compound, space group, system, theory, remark, result
MoNb2HfS2, No. 99, (001) surface, ML-r2SCAN meta-GGA, -, γ_surf 0.24 J m⁻²
Cr(110) on Sc2Si2O7(110) (thortveitite structure), -, -, ML-r2SCAN+rVV10 with HSE06 band edges, -, Schottky barrier height for electrons 1.60 eV
La2GaAlO6, P21/c, -, ML-HSE06 hybrid DFT, -, εs 25.8
CaFe2O4-type Ho2BaO4, -, -, ML-r2SCAN+U, -, mean linear CTE at 300 K 9.4 ppm/K
Y3Zn8Si2Rh, No. 10, (11-3) surface, ML-r2SCAN meta-GGA, -, γ_surf 1.29 J m⁻²
CsNa5H6, C2/m, -, ML-r2SCAN+rVV10, -, electron effective mass 0.54 m0
TiAl3(001) (I4/mmm)/AgI(110) (F-43m), -, -, ML-r2SCAN+rVV10, this method failed a lab check, ideal work of separation 1.34 J m⁻²
melt-quenched amorphous SiSe (atomic ratio Si:Se = 26:74), -, -, ML-HSE06 hybrid DFT, a learned potential made the glass, estimated band gap (tail states excluded) 2.79 eV
melt-quenched amorphous Si16.4Ca14.9P6O62.7, -, -, ML-r2SCAN with HSE06's shift, a learned potential made the glass; this method failed a lab check, estimated optical band gap (Tauc) 6.78 eV
NbSc24Y7O48, No. 148, O self-interstitial, ML-HSE06 hybrid DFT, further charges may be stable, ε(0/-) − Ev 0.64 eV
melt-quenched amorphous SbSe (atomic ratio Sb:Se = 47:53), -, -, ML-HSE06 hybrid DFT, a learned potential made the glass, estimated band gap (tail states excluded) 1.63 eV
CoSO4, No. 14, -, ML-r2SCAN+U, -, effective mass (holes) 10.1 m0
Ga2O3, No. 167, Br on the O site, ML-HSE06 hybrid DFT, further charges may be stable, ε(+/0) − Ev 4.58 eV
Gd2O6S, No. 15, "Bi on the S site, at the allowed chemical potentials that minimize its formation energy", ML-r2SCAN with HSE06 band edges, further charges may be stable, formation energy for EF in the middle of the band gap 1.46 eV
RhPt3Cu2Nb2ZrMg3, No. 115, (111) surface, ML-r2SCAN meta-GGA, -, γ_surf 1.75 J m⁻²
Na2AlGeO3V, No. 31, -, ML-HSE06 hybrid DFT, -, estimated VBM–CBM gap 0.98 eV
Y6UTi2O15, R-3m, at 300 K, ML-r2SCAN meta-GGA, -, κL (isotopically pure) 3.9 W m-1 K-1
HgCuSBr, No. 51, H interstitial, ML-r2SCAN+rVV10 with HSE06 band edges, further charges may be stable, ε(0/-) − Ev 1.22 eV
LiGa(111) (Fd-3m)/Bi2Se3(0001) (R-3m), -, -, ML-r2SCAN+rVV10, this method failed a lab check, ideal work of separation 0.71 J m⁻²
HfV2Al, Immm, (103) surface, ML-r2SCAN meta-GGA, -, workfunction 3.89 eV
GeSn2O4, No. 135, -, ML-r2SCAN meta-GGA, -, r2SCAN high-frequency relative permittivity 5.18
ThTe2, R-3m, (0001) surface, ML-r2SCAN+D4, -, ionization energy 6.01 eV
GaP(110) (F-43m)/SrTiO3(100) (Pm-3m) junction, -, -, ML-r2SCAN+rVV10 with HSE06 band edges, -, ΔEv (GaP relative to SrTiO3) 2.18 eV
PtCu2Y2Sr3O10, No. 12, "(100) surface, from the bulk band edges", ML-r2SCAN meta-GGA, -, ionization energy 3.38 eV